Estimated by a model fitted to DFT

[ML-estimated r²SCAN+rVV10] Ag₂GeO₃(011) grown on MgF₂(100): work of separation = 0.8 J m-2
[ML-estimated r²SCAN+rVV10] Ta₂Ni(211) grown on Mn₂Au(110): work of separation = 3.7 J m-2
[ML-estimated r²SCAN+rVV10] Ag(001) deposited on HfSi₂(101) (remark: this method has passed no lab check, and failed one on pairs that react): work of separation = 2 J m-2
[ML-estimated r²SCAN+rVV10] BaAg₅(0001) grown on PtCoO₂(0001): work of separation = 3.7 J m-2
[ML-estimated r²SCAN+rVV10] HfH₂(101) grown on Au(100): work of separation = 2.9 J m-2
[ML-estimated r²SCAN+rVV10] F-43m InAs(110) on Pnma CaTiO3(001): work of separation = 0.6 J m-2
[ML-estimated r²SCAN+rVV10] Ta(110) deposited on LiF(001) (remark: this method failed a lab check: a work of adhesion's change between two substrates): work of separation = 0.4 J m-2
[ML-estimated r²SCAN+rVV10] Pnma SnSe(100) on C2/c ZnSiO3(100): work of separation = 0.8 J m-2